| compound | space group | system | method | result |
|---|---|---|---|---|
| CdLiCl₃ | C222₁ | - | ML-r2SCAN and r2SCAN+rVV10 | static dielectric constant 7.1 |
| Zn4In2Ga8Si3O19 | C2/c | (100) surface | ML-DFT (r2SCAN) | IP 5.21 eV |